## SnO₂ (space group P4₂/mnm), N_O
ML-PBE0 results
remark: further charges may be stable
transition level above valence band (0/-1): 2.91 eV